Surrogate-model predictions

According to ML-estimated r2SCAN, interstitial Ru atoms carrying total charge +4 in 3C-SiC has a hopping barrier for long-range diffusion of 3.48 eV.
At the ML-HSE06 level, Cu replacing a Hf atom paired with a vacant Hf site in monoclinic HfO2 (P21/c) (remark: shallow levels aren't counted) shows a -6/-7 ionization level above the VBM of 3.91 eV.